Estimated by a model fitted to DFT

| Formula | Theory | Remark | Result |
|---|---|---|---|
| Al(111) on KBr(110) (rock salt structure) | estimated r2SCAN+rVV10 | this method failed a lab check: a work of adhesion's change between two substrates | ideal work of separation (W$_{sep}$) 0.32 J/m2 |
| Pnma Sr2Si(001) on F-43m ZnS(100) | estimated r2SCAN+rVV10 | - | separation work 1.56 J/m2 |
| Dy(10$\bar{1}$0)/ScPt$_{3}$(100) interface | estimated r2SCAN+rVV10 | - | separation work 4.29 J/m2 |
| YPtSb(100)/BiO$_{2}$(11$\bar{1}$) interface | estimated r2SCAN+rVV10 | - | separation work 2.44 J/m2 |